Surrogate-model predictions

cubic HfB12 (100) deposited on cubic NbC (100) | ML-predicted r2SCAN+rVV10 | work of separation: 3.18 J/m²
ε-GaSe (0001) deposited on benitoite-type BaTiSi3O9 (0001) | ML-predicted r2SCAN+rVV10 | work of separation: 0.3 J/m²
body-centered cubic Li (100) deposited on cubic MgAl2O4 (100) | ML-predicted r2SCAN+rVV10 (remark: this method failed a lab check: work of separation) | work of separation: 1.94 J/m²
orthorhombic Sr2PdO3 (001) deposited on rhombohedral KYS2 (10-14) | ML-predicted r2SCAN+rVV10 | work of separation: 1 J/m²
face-centered cubic Ag (110) deposited on quartz-type AlAsO4 (01-12) | ML-predicted r2SCAN+rVV10 (remark: this method failed a lab check: work of separation) | work of separation: 1.25 J/m²
tetragonal Zr5Te4 (100) deposited on rhombohedral RbErO2 (10-14) | ML-predicted r2SCAN+rVV10 (remark: this method failed a lab check: work of separation) | work of separation: 0.52 J/m²
P21/m MoTe2(001) on R3m MoS2(0001) | ML-predicted r2SCAN+rVV10 (remark: this method failed a lab check: work of separation) | work of separation: 0.27 J/m²
hexagonal Si3N4 (10-10) deposited on orthorhombic BiNbO4 (010) | ML-predicted r2SCAN+rVV10 | work of separation: 2.18 J/m²